These calculated values have been blurred a little, so none is exact

crystalline InGaZnO4, with Ga and Zn ordered in rows, H_i defect adjacent to Mg occupying one Zn site by approximate HSE06 → binding energy with the Fermi level at the conduction band's bottom -0.36 eV
wurtzite ZnO, Li on Zn's site next to Li on Zn's site by approximate HSE06 (remark: a level of Li_Zn(0) may be missing; Li_Zn probably holds its hole too weakly here) → binding energy (positive if they attract) (Li_Zn(-1) + Li_Zn(0) → Li_Zn–Li_Zn(-1)) 0.33 eV
Si2N2O, 0 state of Sn in interstitial configuration, orthorhombic by approximate r2SCAN → long-range migration barrier (along [0 0 1]) 0.97 eV
4H-SiC, complex of S occupying one C site and interstitial F at nearest-neighbour separation by approximate HSE06 → binding energy at E_F = mid-gap 0.93 eV
bulk 2H-WS2, W vacancy next to the W vacancy by approximate HSE06 (remark: v_W–v_W(-2) may not be converged; the host may rearrange around v_W–v_W(-1)) → -1/-2 thermodynamic level (from VBM) 0.7 eV
HfZrO4 [Pc], complex of Ga in place of one Hf atom and substitutional Ga on the Hf sublattice, an ordered alloy by approximate HSE06 (remark: the host may rearrange around Ga_Hf–Ga_Hf(+1); a lower state of Ga_Hf–Ga_Hf(+1) may be missing; the host may rearrange around Ga_Hf(+1)) → binding energy (positive if they attract) (Ga_Hf(0) + Ga_Hf(+1) → Ga_Hf–Ga_Hf(+1)) 1.28 eV
α-quartz SiO2, interstitial O next to interstitial O by approximate HSE06 → position of the 0/-1 level above the VBM 4.01 eV
zinc-blende GaAs, B_Ga-In_Ga complex by approximate HSE06 → neutral binding energy 0.05 eV